Q: What does ML-r²SCAN+rVV10 give for a-ZrO2-TiO2-La2O3 (28.9 mol% TiO2 and 11.1 mol% La2O3, balance ZrO2) (remark: a learned potential made the glass)?
A: The mass density (ρ) is 5.32 g/cc.

Q: What does ML-r²SCAN+D4 give for the (100) surface plane of Te2O5I2 (C2/c)?
A: The valence band maximum below the vacuum level is 6.25 eV.